Machine-learning estimates, not calculations

Q: What does ML-estimated r2SCAN+rVV10 give for Fe(110) on SiC(10−10) (4H structure) (remark: this method failed its lab check)?
A: The work of separation W_sep is 3.66 J/m^2.

Q: What does ML-estimated r2SCAN+rVV10 give for Cmcm CrB(111) on Cmcm YSi(010)?
A: The work of separation W_sep is 2.5 J/m^2.

Q: What does ML-estimated r2SCAN+rVV10 give for a ScPt(110) (Pm-3m)/MnPt(101) (P4/mmm) junction?
A: The work of separation W_sep is 3.02 J/m^2.

Q: What does ML-estimated r2SCAN+rVV10 give for a CaMg2N2(10-11) (P-3m1)/AlInN2(010) (Pmc2_1) [wurtzite (10-10)] junction?
A: The work of separation W_sep is 1.31 J/m^2.

Task: estimate the ML-estimated r2SCAN+rVV10 result for Fm-3m NbN(100) on Pm-3m HfRu(100).
Answer: work of separation W_sep 5.07 J/m^2

Q: What does ML-estimated r2SCAN+rVV10 give for a GdVO4(100) (I4_1/amd)/Cu2MgSiS4(010) (Pmn2_1) junction?
A: The work of separation W_sep is 0.73 J/m^2.

Task: estimate the ML-estimated r2SCAN+rVV10 result for a ZrNi3(10-10) (P6_3/mmc)/Re(10-11) (P6_3/mmc) junction.
Answer: work of separation W_sep 5.59 J/m^2

Task: estimate the ML-estimated r2SCAN+rVV10 result for a Nb3S4(10-10) (P6_3/m)/SnO2(110) (P4_2/mnm) junction (remark: this method failed a lab check: work of separation).
Answer: work of separation W_sep 1.59 J/m^2